compound; method; n-type SBH [eV]
Ba(110) on BeAl2O4(101) (olivine structure); ML-r2SCAN+rVV10 with HSE06 band edges; 3.29
MgAl2O4(001) with a Rh(111) overlayer; ML-r2SCAN+rVV10 with HSE06 band edges; 3.63
NaF(110) with a Ru(0001) overlayer; ML-r2SCAN+rVV10 with HSE06 band edges; 3.56
ZnWO4(010) with a TiN(001) overlayer; ML-r2SCAN+rVV10 with HSE06 band edges; 0.16
Pb(111) on C(110) (diamond structure); ML-r2SCAN+rVV10 with HSE06 band edges; 4.11
NaF(110) with a Zn(0001) overlayer; ML-r2SCAN+rVV10 with HSE06 band edges; 3.15
MgTiO3(10−14) with a Zr(0001) overlayer; ML-r2SCAN+rVV10 with HSE06 band edges; 0.73
Ga(010) on MgWO4(−111) (wolframite structure); ML-r2SCAN+rVV10 with HSE06 band edges; 0.65